Estimates, from a fitted model

Columns: ML-estimated high-frequency dielectric constant; ML-estimated band gap [electronvolts]
B2MgSe4: 5.8, 2.9
Si0.7Ge0.3F4: 1.69, 9.6
Ca0.75Ba0.25Cl2: 2.84, 7.3
MgCuF4: 2.05, 4.7
Be2Ge2AsP3: 9.5, 1.7
SrLu2Ge3O10: 3.22, 5.1
K2TeSe2: 6.3, 1.4
S3TbY: 6.7, 2.3
Pb1.83Mg0.75Nb1.25O6.39: 5.5, 3.2
KEr3S5: 5.2, 2.6
ZnSi2HgP4 (I-4): 10.3, 2.0
TlZn0.3Cd0.7Sb: 19.9, 0.31
HoCr3Al4O12 (C2/c): 4.02, 3.7
LaNiF5: 2.43, 5.7
Be0.94Zn0.06P2: 8.5, 1.7
KCr2NaO7: 3.27, 2.3